Estimates, from a fitted model

For each compound: ML-estimated elastic constant C12 [GPa]; ML-estimated thermal conductivity [W m⁻¹ K⁻¹]
Mg0.99Mn0.01O2H2 = 42.6, 15.7
Al0.784Ni6.32Mo0.016W0.88 = 171, 21.2
Nb3P2 (niobium phosphide) (P4/m) = 134, 14.2
Sm0.85Er0.15 = 25.4, 7.5
RbTlCl2 (rubidium thallium chloride) = 8.5, 0.58
Zn3Si2O7 = 100, 6.0
LuGe3 (lutetium germanide) = 52, 22.6
ZnNb2Te3O9 = 34.3, 1.32
Yb-Ga-Cu compound YbGaCu4 = 76, 30.1
Cd3Al9CoSi5 = 58, 24.7
Ni-Sn-Pt compound NiSn2Pt9 = 203, 15.7
Zr-Au-Al compound Zr2AuAl3 = 72, 16.2
In0.6B0.4As = 51, 5.5
CsRbCl2 (cesium rubidium chloride) = 7.9, 0.92
Sm-Tb compound Sm0.99Tb0.01 = 25.4, 8.2
Pt-Au compound Pt0.04Au0.96 = 162, 201